Estimated by a model fitted to DFT

At the surrogate r²SCAN+rVV10 level, YPt3(100) (Pm-3m) covered by WB2(10-12) (P6_3/mmc) shows a work of separation of 4.61 J/m². At the surrogate r²SCAN+rVV10 level, the Zr-terminated SrZrO3(010) (orthorhombic perovskite structure)–Ce(001) interface (remark: this method failed a lab check: a work of adhesion's change between two substrates) shows a work of separation of 1.76 J/m². According to surrogate r²SCAN+rVV10, Pa-3 PdAs2(100) on Pm-3m Pd3Sn(100) has a work of separation of 2.68 J/m². At the surrogate r²SCAN+rVV10 level, Sc5Ge3(0001) (P6_3/mcm) covered by YSi2(11-20) (P6/mmm) shows a work of separation of 2.33 J/m².